At the ML-DFT-r2SCAN level, SmAuPb (No. 194) shows a free-carrier plasma frequency of 2.90 eV.

According to ML-DFT-r2SCAN, Sr10Mg2Zn3Sn2Bi3N5 (No. 65) has a free-carrier plasma frequency of 1.27 eV.

According to ML-DFT-r2SCAN, Sc2GaSb2Pd2O (No. 12) has a free-carrier plasma frequency of 3.06 eV.

At the ML-DFT-r2SCAN level, NiPt4Cu (No. 156) shows a free-carrier plasma frequency of 6.47 eV.

According to ML-DFT-r2SCAN, Ca3Pd2Zn4 (No. 12) has a free-carrier plasma frequency of 4.71 eV.

At the ML-DFT-r2SCAN level, Y3Hf4Zr9Sn6 (No. 115) shows a free-carrier plasma frequency of 2.36 eV.

At the ML-r²SCAN+rVV10 level, ordered TiTe0.5Se1.5 (No. 12) shows a free-carrier plasma frequency of 1.57 eV.

At the ML-DFT-r2SCAN level, TbYIn2Cu12Pt3 (No. 123) shows a free-carrier plasma frequency of 4.53 eV.

According to ML-DFT-r2SCAN, Lu2Mo2N3 (C2/m) has a free-carrier plasma frequency of 3.09 eV.

At the ML-DFT-r2SCAN level, YFeInSi2 (No. 119) shows a free-carrier plasma frequency of 2.13 eV.

According to ML-DFT-r2SCAN, Ba2V2CoSb2As2Rh (No. 65) has a free-carrier plasma frequency of 1.93 eV.

At the ML-DFT-r2SCAN level, BaCs (No. 51) shows a free-carrier plasma frequency of 1.88 eV.

At the ML-r²SCAN, from the Fermi surface level, La2AuSi2 (No. 127) shows a direction-averaged plasma frequency of 2.87 eV.

At the ML-DFT-r2SCAN level, Fe2CoNi (No. 47) shows a free-carrier plasma frequency of 6.65 eV.

According to ML-DFT-r2SCAN, Rh3Pt3La2 (No. 47) has a free-carrier plasma frequency of 4.77 eV.

At the ML-DFT-r2SCAN level, La5Sc7CuPd4 (P3m1) shows a free-carrier plasma frequency of 1.87 eV.

According to ML-DFT-r2SCAN, Sr2Ga4La2As (No. 119) has a free-carrier plasma frequency of 2.03 eV.

At the ML-DFT-r2SCAN level, BaLa2Y4Sc2V27 (R-3m) shows a free-carrier plasma frequency of 1.73 eV.

According to ML-DFT-r2SCAN, BaPd2BiAs (No. 11) has a free-carrier plasma frequency of 3.78 eV.

According to ML-DFT-r2SCAN, EuIrIn4 (No. 63) has a free-carrier plasma frequency of 3.67 eV.

According to ML-DFT-r2SCAN, Cr2Ag8P (No. 123) has a free-carrier plasma frequency of 4.14 eV.

At the ML-DFT-r2SCAN level, La3CuIn3 (No. 12) shows a free-carrier plasma frequency of 1.91 eV.

According to ML-DFT-r2SCAN, Ti3W2CoPt3 (No. 31) has a r2SCAN plasma frequency of 2.65 eV.

According to ML-DFT-r2SCAN, LaScPd6 (P4/mmm) has a free-carrier plasma frequency of 4.05 eV.

According to ML-DFT-r2SCAN, Sr3Nb4Ru8O24 (Cm) has a free-carrier plasma frequency of 0.79 eV.

At the ML-DFT-r2SCAN level, HgCr5C8 (No. 12) shows a free-carrier plasma frequency of 1.86 eV.

According to ML-DFT-r2SCAN, Zr2Pd9Ga (No. 123) has a free-carrier plasma frequency of 2.96 eV.

According to ML-DFT-r2SCAN, Nb3Al2Zn5Ni2 (I-42m) has a free-carrier plasma frequency of 2.37 eV.

According to ML-DFT-r2SCAN, LaGa2Zn9 (No. 141) has a free-carrier plasma frequency of 3.87 eV.

According to ML-DFT-r2SCAN, Cs2Ca2La2Y2S7 (R3m) has a free-carrier plasma frequency of 2.33 eV.

According to ML-DFT-r2SCAN, PdGeAs2 (P-3m1) has a r2SCAN plasma frequency of 6.42 eV.

At the ML-DFT-r2SCAN level, Sc8Ru2Pd (No. 44) shows a free-carrier plasma frequency of 1.83 eV.